Formula	Method	Rigid work of separation [J m⁻²]
zirconium carbide (100) contact to gallium(II) sulfide monolayer	ML-r²SCAN+rVV10	0.5
iridium(100) contact to zirconium disulfide monolayer	ML-r²SCAN+rVV10	2.3
ruthenium(0001) contact to phosphorene monolayer	ML-r²SCAN+rVV10	3.8
monolayer MoTe2 on Ni(100)	ML-r²SCAN+rVV10	1.5
monolayer PtTe2 on Mo(100)	ML-r²SCAN+rVV10	2.9
antimony(01-12) contact to tin monoxide monolayer	ML-r²SCAN+rVV10	0.3
zirconium(0001) contact to molybdenum disulfide monolayer	ML-r²SCAN+rVV10	3.0
monolayer GeS on Pt(100)	ML-r²SCAN+rVV10	3.1